In0.5625Ga0.4375As/In0.6875Al0.3125As on GaAs(001) by ML-HSE06+SOC (remark: this method failed a lab check) => valence band step from In$_{0.6875}$Al$_{0.3125}$As to In$_{0.5625}$Ga$_{0.4375}$As 0.12 eV